Estimated by a model fitted to DFT

crystal  method  work of separation [J/m²]
orthorhombic V2B3(111) covered by hexagonal AuSn(0001)  surrogate r2SCAN+rVV10  2.48
tetragonal Ir3Si(001) covered by tetragonal NbAs(103)  surrogate r2SCAN+rVV10  3.55